# Values estimated by a neural network for known or invented materials (not calculations)

ML-HSE06 + spin-orbit coupling run on gallium arsenide/In0.3125Ga0.6875As0.4375Sb0.5625 heterojunction, strained to GaSb (001) (remark: this method failed a lab check) finished: conduction-band edge of the second layer above that of the first layer = 0.25 eV
ML-HSE06 + spin-orbit coupling run on Hg0.25Cd0.75Se0.0625Te0.9375/CdTe0.4375Se0.5625 heterojunction, strained to CdTe (001) (remark: this method failed a lab check) finished: conduction-band edge of the second layer above that of the first layer = 0.01 eV
ML-HSE06 + spin-orbit coupling run on GaAs0.75Sb0.25/In0.375Al0.625As0.5P0.5 on GaAs(001) (remark: this method failed a lab check) finished: conduction-band edge of the second layer above that of the first layer = 0.14 eV
ML-HSE06 + spin-orbit coupling run on Ga0.875Al0.125P/In0.1875Al0.625Ga0.1875P heterojunction, strained to GaP (001) (remark: this method failed a lab check) finished: conduction-band edge of the second layer above that of the first layer = -0.36 eV